According to ML-r²SCAN+rVV10, WS$_4$ (space group P1) has a predicted band-gap deformation potential dE_g/d ln V of 2.3 eV. At the ML-r²SCAN+rVV10 level, Bi2BeO4 (space group C2/m) shows a predicted band-gap deformation potential dE_g/d ln V of 1.6 eV. At the ML-r2SCAN level, hexagonal GdInO$_3$ shows a predicted band-gap deformation potential dE_g/d ln V of -2.8 eV. At the ML-r²SCAN+rVV10 level, Cs$_2$SiAs$_2$ (space group Ibam) shows a predicted band-gap deformation potential dE_g/d ln V of 0.3 eV. According to ML-r2SCAN, Fr2KScF6 (space group Fm-3m) has a predicted band-gap deformation potential dE_g/d ln V of -6.4 eV. According to ML-r²SCAN+U, CuPt2GaO6 (space group C2/m) has a predicted band-gap deformation potential dE_g/d ln V of -0.7 eV. According to ML-r2SCAN, Rb$_2$In$_2$(Zr$_4$O$_{10}$)(ZrO$_3$)$_2$ (space group P$\bar{1}$) has a predicted band-gap deformation potential dE_g/d ln V of -4.5 eV. According to ML-r²SCAN+rVV10, SrLiBiSe3 (space group P21/m) has a predicted band-gap deformation potential dE_g/d ln V of -1.3 eV. According to ML-r2SCAN, YCr$_3$TiSe$_8$ (space group R3m) has a predicted band-gap deformation potential dE_g/d ln V of 0.7 eV. At the ML-r2SCAN level, CaZn$_2$S$_3$ (space group P$\bar{3}$m1) shows a predicted band-gap deformation potential dE_g/d ln V of -1.8 eV. According to ML-r2SCAN, InTm3(BO3)4 (space group P-1) (remark: 4f levels left out) has a predicted band-gap deformation potential dE_g/d ln V of -7.3 eV. According to ML-r2SCAN, Pr$_4$Ga$_2$O$_9$ (space group P2$_1$/c) (remark: 4f levels left out) has a predicted band-gap deformation potential dE_g/d ln V of -3.6 eV. At the ML-r2SCAN level, SrSb$_2$Fe$_4$O$_{12}$ (space group C2/c) shows a predicted band-gap deformation potential dE_g/d ln V of -0.6 eV. According to ML-r2SCAN, K$_2$GdScS$_4$ (space group P2/m) has a predicted band-gap deformation potential dE_g/d ln V of 1.7 eV. According to ML-r²SCAN+U, K2Mn3V2O8(ZrO3) (space group C2) has a predicted band-gap deformation potential dE_g/d ln V of 3.7 eV. At the ML-r²SCAN+U+rVV10 level, Co$_2$As$_2$O$_7$ (space group P$\bar{1}$) shows a predicted band-gap deformation potential dE_g/d ln V of -0.5 eV.